These calculated values have been blurred a little, so none is exact.

This section concerns the GaAs/Ge(110) heterojunction with Sn replacing an interfacial Ge atom (2D concentration of 1.46×10¹⁴ atoms per cm²), whose segregation energy (from the interior of Ge) in approximate r2SCAN is about -0.03 eV.
Note that the approximate r2SCAN segregation energy (from the interior of Ge) for Ga substituting for Ge or Si at the Ge/Si(001) heterointerface (2D concentration of 1.69×10¹⁴ atoms per cm²) is 0.1 eV.
Using approximate HSE06, we find that the segregation energy (from the interior of Si0.5Ge0.5) for Zn in place of Ge or Si at the interface of Si0.5Ge0.5 on Si(111) (1.95×10¹⁴ per cm²) (remark: the alloy is an ordered stand-in) is about 0.14 eV.
The approximate r2SCAN segregation energy (from the interior of Si0.25Ge0.75) for Tl in place of Ge or Si at the interface of Ge on Si0.25Ge0.75(001) (0.79×10¹⁴ per cm²) (remark: the alloy is an ordered stand-in) is -0.06 eV.
The segregation energy (from the interior of In0.5Ga0.5As) obtained with approximate r2SCAN for Bi substituting for As at the In0.5Al0.5As/In0.5Ga0.5As(001) heterointerface (2D concentration of 1.44×10¹⁴ atoms per cm²) is -0.01 eV.
The table lists the approximate HSE06 segregation energy (from the interior of Al0.25Ga0.75N) for interstitial H at the Al0.25Ga0.75N/GaN(0001) interface (2D concentration of 2.85×10¹⁴ atoms per cm²) as 0.0 eV.
Within the approximate r2SCAN approximation, the segregation energy (from the interior of Si0.75Ge0.25) for Pb in place of Ge or Si at the interface of Si0.75Ge0.25 on Si(110) (1.19×10¹⁴ per cm²) (remark: the alloy is an ordered stand-in) takes the value about -0.1 eV.
Going by approximate HSE06, the segregation energy (from the interior of Ge) for the Ge/Si0.25Ge0.75(001) heterojunction with an interfacial Ge or Si atom replaced by P (2D concentration of 1.59×10¹⁴ atoms per cm²) (remark: the alloy is an ordered stand-in) should be -0.1 eV.
[approximate r2SCAN] The segregation energy (from the interior of In0.5Al0.5As) for Zn in place of Al, Ga or In at the interface of In0.5Al0.5As on In0.5Ga0.5As(001) (0.72×10¹⁴ per cm²) is about -0.1 eV.
Our approximate r2SCAN estimate of the segregation energy (from the interior of Al0.25Ga0.75As) for substitutional Cd on the Al or Ga site at the Al0.25Ga0.75As/GaAs(001) heterointerface (2D concentration of 0.78×10¹⁴ atoms per cm²) is 0.0 eV.
The approximate r2SCAN number for the segregation energy (from the interior of InP) of substitutional Sb on the As or P site at the In0.5Ga0.5As/InP(001) heterointerface (2D concentration of 0.72×10¹⁴ atoms per cm²) is about -0.01 eV.
What does approximate r2SCAN give for the segregation energy (from the interior of InP) of substitutional Se on the As or P site at the In0.5Ga0.5As/InP(001) heterointerface (2D concentration of 0.72×10¹⁴ atoms per cm²)? about -0.08 eV.
In the case of Cd in place of Ga or In at the interface of In0.25Ga0.75As on GaAs(001) (0.78×10¹⁴ per cm²), the segregation energy (from the interior of GaAs) from approximate r2SCAN is about -0.14 eV.
Estimated segregation energy (from the interior of AlN) for O substituting for N at the AlN/GaN(0001) heterointerface (2D concentration of 2.85×10¹⁴ atoms per cm²) (approximate HSE06): about -0.4 eV.
